Machine-learning estimates for real and hypothetical materials (not simulated directly)

La3RhZn3Ge2 (space group #189) by ML-r2SCAN => E_form -0.70 eV per atom
gold difluoride (space group #64) by ML-r²SCAN+rVV10 (remark: without LO-TO splitting) => maximum zone-center phonon frequency (no LO-TO splitting) 461 cm-1
InAu3Ge (space group #47) by ML-r2SCAN => ħω_p 6.30 eV
Y3Si5(110) slab (space group #43) by ML-r2SCAN => surface formation energy 1.04 J/m²
strontium stannate (space group #62), point defect H_{i} by ML-r²SCAN with HSE06 band edges (remark: further charges may be stable) => (+/0) level relative to the valence band maximum 3.53 eV
melt-quenched amorphous lanthanum silicon oxynitride (La0.83Si0.17O1.316N0.179) by an ML model of a learned potential => mass density 5.66 g cm⁻³
amorphous SiO2–Tc3Ti interface by ML-r2SCAN (remark: a learned potential made the glass; this method failed a lab check) => EWF 4.08 eV
amorphous P81B14Zr5 by ML-r2SCAN (remark: a learned potential made the glass) => formation energy relative to the pure elements -0.15 eV per atom
NH4Sn(SO4)F (space group #14) by ML-r²SCAN+rVV10 => average electron effective mass 1.27 mₑ
Y2N3Al9(001) slab (space group #15) by ML-r2SCAN => surface formation energy 1.18 J/m²
K12Y3AlH24 (space group #156) by ML-r2SCAN => shear modulus G 12.3 GPa
Li2OsO3 (space group #15) by ML-r2SCAN => E_form -1.63 eV per atom